Estimated by a model fitted to DFT

With ML-r2SCAN+rVV10, we obtain for I4/mmm NbPd3(001) on Fm-3m SrF2(110) (remark: this method failed a lab check: work of separation) an ideal work of separation of 1.08 J/m2.
Calculations on fcc cobalt (100) grown on cubic germanium telluride (111) with ML-r2SCAN+rVV10 (remark: this method failed a lab check: work of separation) yield an ideal work of separation of 2.18 J/m2.
With ML-r2SCAN+rVV10, we obtain for Pm-3m LaPd3(110) on P21/m TiS3(001) (remark: this method failed a lab check: work of separation) an ideal work of separation of 1.69 J/m2.
Calculations on molybdenum diphosphide (010) grown on hexagonal boron nitride (0001) with ML-r2SCAN+rVV10 (remark: this method failed a lab check: work of separation) yield an ideal work of separation of 0.34 J/m2.
With ML-r2SCAN+rVV10, we obtain for PrMg (100) grown on YCu5 (10-10) an ideal work of separation of 2.31 J/m2.
Calculations on hexagonal carbon (0001) grown on Zr2Ni (110) with ML-r2SCAN+rVV10 yield an ideal work of separation of 1.68 J/m2.
With ML-r2SCAN+rVV10, we obtain for LiTl (100) grown on beryllium silicon nitride (010) (remark: this method failed a lab check: work of separation) an ideal work of separation of 1.95 J/m2.
With ML-r2SCAN+rVV10, we obtain for tantalum nitride (11-20) [P-6m2] grown on magnesium niobate (100) (remark: this method failed a lab check: work of separation) an ideal work of separation of 2.22 J/m2.